ML estimates for materials that may not exist.

With ML-HSE06 + SOC, we obtain for the In0.5Ga0.5As0.9375Sb0.0625/In0.1875Al0.6875Ga0.125As interface grown on GaAs(110) (remark: this method failed a lab check) an electron barrier from the first layer into the second of 0.5 eV.

With ML-HSE06 + SOC, we obtain for Si0.96875Sn0.03125/Zn0.8125Mg0.1875S0.1875Se0.8125 on GaAs(001) (remark: this method failed a lab check) an electron barrier from the first layer into the second of 0.5 eV.

With ML-HSE06 + SOC, we obtain for the ZnS0.3125Se0.5Te0.1875/Hg0.0625Zn0.75Cd0.1875S0.25Se0.75 interface grown on Si0.90625Sn0.09375(001) (remark: this method failed a lab check) an electron barrier from the first layer into the second of -0.4 eV.

Calculations on the In0.125Ga0.875As0.25Sb0.75/InGaSb (In fraction 0.125) interface grown on AlP0.3125Sb0.6875(110) with ML-HSE06 + SOC (remark: this method failed a lab check) yield an electron barrier from the first layer into the second of 0.1 eV.

With ML-HSE06 + SOC, we obtain for the AlGaP (Al fraction 0.6875)/InAlP (In fraction 0.5625) interface grown on GaAs(110) (remark: this method failed a lab check) an electron barrier from the first layer into the second of 0.2 eV.

With ML-HSE06 + SOC, we obtain for the Si/AlAsSb (Sb fraction 0.375) interface grown on GaAs(001) (remark: this method failed a lab check) an electron barrier from the first layer into the second of 0.5 eV.

With ML-HSE06 + SOC, we obtain for In0.125Ga0.875As/In0.3125Al0.25Ga0.4375As0.25P0.75 on GaAs(001) (remark: this method failed a lab check) an electron barrier from the first layer into the second of 0.5 eV.

With ML-HSE06 + SOC, we obtain for the In0.125Al0.6875Ga0.1875As/InAlP (In fraction 0.5625) interface grown on InP(001) (remark: this method failed a lab check) an electron barrier from the first layer into the second of -0.1 eV.

With ML-HSE06 + SOC, we obtain for the AlGaAs (Al fraction 0.5625)/GaAsP (P fraction 0.1875) interface grown on Al0.3125Ga0.6875As(001) (remark: this method failed a lab check) an electron barrier from the first layer into the second of -0.2 eV.

With ML-HSE06 + SOC, we obtain for the GaPSb (Sb fraction 0.625)/Al0.625Ga0.375As0.5Sb0.5 interface grown on InP(001) (remark: this method failed a lab check) an electron barrier from the first layer into the second of 0.3 eV.

Calculations on the Zn0.3125Cd0.125Mg0.5625S0.4375Se0.5625/AlAsP (P fraction 0.1875) interface grown on GaAs0.375Sb0.625(001) with ML-HSE06 + SOC (remark: this method failed a lab check) yield an electron barrier from the first layer into the second of -0.1 eV.

With ML-HSE06 + SOC, we obtain for In0.125Al0.6875Ga0.1875As0.875P0.125/Al0.375Ga0.625As on GaAs(001) (remark: this method failed a lab check) an electron barrier from the first layer into the second of 0.1 eV.